Task: estimate the ML-r2SCAN result for the (107) surface of BaPtSn3 (I4mm).
Answer: work function φ 3.70 eV

Task: estimate the ML model of a dielectric-dependent hybrid + spin-orbit coupling result for a lead titanate/PbGe₀.₇₅Ti₀.₂₅O₃ heterostructure grown on SrTiO₃(001) (remark: this method failed a lab check).
Answer: E_v(PbTiO₃) - E_v(PbTi₀.₂₅Ge₀.₇₅O₃) 0.20 eV

Q: What does ML-r2SCAN+rVV10 and HSE06 give for AgLaSe₂ (R3̄m)?
A: The static ε_r is 16.8.

Q: What does ML-r2SCAN give for Y₂Pb₂O₇ (Fd3̄m)?
A: The estimated E_gap is 1.50 eV.

Task: estimate the ML-r2SCAN result for LaSiSnAu (Imm2).
Answer: formation energy from the elements -0.65 eV per atom

Task: estimate the ML-r2SCAN+rVV10 result for the monolayer MoSSe (S side down)/aluminum (100) interface.
Answer: unrelaxed work of separation W_sep 0.49 J m-2

Q: What does ML-HSE06 + spin-orbit coupling give for an In₀.₀₆₂₅Ga₀.₉₃₇₅As₀.₅₆₂₅Sb₀.₄₃₇₅/Mg₀.₇₅Zn₀.₂₅Se heterostructure grown on Zn₀.₂₅Cd₀.₇₅Se(001) (remark: this method failed a lab check)?
A: The E_c(Zn₀.₂₅Mg₀.₇₅Se) - E_c(In₀.₀₆₂₅Ga₀.₉₃₇₅As₀.₅₆₂₅Sb₀.₄₃₇₅) is 0.54 eV.

Q: What does ML-r2SCAN give for Sc₂YS₃ (Immm)?
A: The G is 56 GPa.

Task: estimate the ML-r2SCAN+U result for a neutral V vacancy in Na4V2(PO4)3 (Cc) (V-rich).
Answer: formation energy 2.84 eV

Task: estimate the ML-r2SCAN with HSE06 band edges result for ScNi₅ on zinc sulfide (001) (remark: this method failed a lab check).
Answer: n-type barrier height 0.95 eV

Task: estimate the ML-r2SCAN+rVV10 result for Y₄Te₂AsP (P6₃/mmc) (remark: without LO-TO splitting).
Answer: maximum zone-center phonon frequency (no LO-TO splitting) 292 cm-1

Q: What does ML-r2SCANh give for Sn₃CrCd₄Ag₈Se₁₂S₄ (Cm)?
A: The estimated E_gap is 0.57 eV.

Q: What does ML-r2SCAN give for the KSi₂BO₆(100) surface (I4₁/acd)?
A: The valence band maximum below the vacuum level is 6.07 eV.

Q: What does ML-r2SCAN give for RhZnO₃ (P6̄2m)?
A: The G is 56 GPa.

Q: What does ML-r2SCAN+D3 give for a-As₃₆Sb₈S₅₆ (remark: a learned potential made the glass)?
A: The estimated band gap E_g excluding band-tail states is 1.97 eV.

Q: What does ML-r2SCAN+U give for ordered Sr₁.₅Ca₀.₅ScF₇ (P4/n)?
A: The G is 36.0 GPa.

Task: estimate the ML-r2SCAN result for GaBi₅Si₆O₂₁ (C2) (remark: without LO-TO splitting).
Answer: maximum zone-center phonon frequency (no LO-TO splitting) 1064 cm-1

Task: estimate the ML-r2SCAN+D3 result for a-Ge₅₆Si₃₈Se₆ (remark: a learned potential made the glass).
Answer: formation energy per atom (ΔE_f) -0.22 eV per atom

Q: What does ML-r2SCAN give for Ca₃Ge₂O₇ (R32)?
A: The bulk elastic modulus is 102 GPa.

Q: What does ML-r2SCAN+rVV10 give for IrTlBr₆ (C2/m)?
A: The effective hole mass is 1.84 mₑ.

Q: What does ML-r2SCAN+rVV10 give for a-Si₀.₇₉B₀.₂₁O₀.₆₃₄N₀.₈₄₁ (remark: a learned potential made the glass)?
A: The mass per unit volume is 2.61 g/cm³.

Task: estimate the ML-r2SCAN result for a neutral Y vacancy in YNa₂KSi₆O₁₅ (P2) (Y-rich).
Answer: formation energy 15.93 eV

Q: What does ML-r2SCAN give for RuLa₂SbC (P4/mmm)?
A: The bulk elastic modulus is 93 GPa.

Task: estimate the ML-r2SCAN result for the BiSiBr₅(105̄) surface (P2₁/m).
Answer: E_surf 0.03 J m-2

Task: estimate the ML-r2SCAN result for (Ca,Tl)O_x-inserted amorphous SiO₂/HfO₂ at a cation dose of 3.6×10¹⁴ cm⁻² (50% Ca, 50% Tl) (remark: a learned potential made the glass; this method failed a lab check; the HfO2 is largely crystalline).
Answer: threshold voltage shift -1.025 V

Q: What does ML-r2SCAN give for PbTi₂ (I4/mcm)?
A: The bulk elastic modulus is 96 GPa.

Task: estimate the ML-r2SCAN+rVV10 with HSE06 band edges result for Fm-3m TiC(100) on I-42d CuBS2(101) (remark: this method failed a lab check).
Answer: n-type barrier height 1.91 eV

Task: estimate the ML-r2SCAN result for AgPd9Zn4 (P1).
Answer: room-temperature resistivity 10.1 micro-ohm cm

Task: estimate the ML-DD-RSH-CAM result for Sc vacancy in Sc2CrHfS6 (R3) (remark: further charges may be stable).
Answer: (0/-1) level relative to the valence band maximum 0.45 eV

Task: estimate the ML model of the study of adsorption in HSE06+D4 (starting from r2SCAN's structures) result for the TiMgO₃(0001) surface (R3̄).
Answer: HSE06+D4 adsorption energy of fluorine 1.81 eV

Task: estimate the ML-r2SCAN result for Hf₃Rh₅ on boron phosphide (001).
Answer: interfacial energy σ 1.23 J m-2

Q: What does ML-r2SCAN+rVV10 give for KRb7Br7F (P21)?
A: The average electron effective mass is 0.41 mₑ.